formula & space group & functional & root mean square (RMS) electron velocity on the Fermi surface [×10⁵ m/s] \\
\hline
Fe$_{2}$GaRe & I4/mmm, no. 139 & ML-r2SCAN & 3.7 \\